Task: estimate the ML-DD-r2SCANH with spin-orbit coupling result for tetragonal Li2TlGaSe4 (I-4).
Answer: predicted band gap 2.47 eV

Task: estimate the ML-HSE06 result for monoclinic TaMoSe2S2 (P2/c).
Answer: predicted band gap 0.00 eV

Task: estimate the ML-HSE06 result for orthorhombic ZnFeAlO4 (Imma).
Answer: predicted band gap 3.27 eV

Q: What does ML-G0W0 with spin-orbit coupling give for triclinic Li5AgS3 (P1)?
A: The predicted band gap is 4.02 eV.

Q: What does ML-DD-r2SCANH with spin-orbit coupling give for Mg3YH9 (P-3m1)?
A: The predicted band gap is 3.89 eV.

Task: estimate the ML-HSE06 result for trigonal GeSi4H2 (P3m1).
Answer: predicted band gap 1.35 eV

Task: estimate the ML-HSE06 result for cubic ErRhBi (F-43m) (remark: 4f levels left out).
Answer: predicted band gap 0.00 eV

Task: estimate the ML-HSE06 result for tetragonal La3Ga2Bi8Br3O18 (P4/mmm).
Answer: predicted band gap 1.94 eV